Approximate values: calculated results with some random noise added.

The approximate r2SCAN+rVV10 work of separation per unit area for tetragonal Cr5B3(001)/tetragonal HfO2(001) (remark: this method failed a lab check: work of separation) is 2.60 J m⁻².
Approximate DFT-HSE06 | diffusion of the Fe_Al-V_Al complex in corundum aluminum(III) oxide (triply negative, unpaired electrons: 5) (remark: 1 of the search's elastic bands or relaxations gave no result, which could hide a lower path) | E_m (3D) | about 2.5 eV
Our approximate DFT-r2SCAN estimate of the energy for Al-site substitution in the AlN interior with respect to the main interfacial site for silicon substituted for aluminum or gallium at the interface between AlN and the GaN(0001) substrate (2.85·10¹⁴ at./cm²) is about 0.5 eV.
The approximate DFT-HSE06 result for the (7+/5+) CTL below the CBM of the (S_O–Ta_Hf) defect complex in monoclinic hafnium(IV) oxide (P21/c) (remark: the host may rearrange around S_O–Ta_Hf(+7); S_O–Ta_Hf(+7) may not be converged; S_O–Ta_Hf(+5) may not be converged; the host may rearrange around S_O–Ta_Hf(+5); a level of S_O–Ta_Hf may be missing) is 4.57 eV.
Modelling the (Al_Si–V_O) defect complex in sinoite (disilicon dinitride oxide) with approximate DFT-HSE06, one finds that the pairing energy for neutral defects (isolated defects minus complex) is about 1.7 eV.
With the approximate DFT-HSE06 functional, the E(impurity at interface) − E(impurity in bulk Si) for Cu as an interstitial at the interface of Si on Si0.75Ge0.25(001) (1.66×10¹⁴ per cm²) (remark: the alloy is an ordered stand-in) works out to 0.0 eV.
This section concerns a vertical HfS2/BiClTe heterostructure of monolayers (remark: this method failed a lab check: barrier for holes), whose valence-band edge of BiClTe above that of HfS2 in approximate r2SCAN+rVV10 with HSE06 band edges is about 1.2 eV.
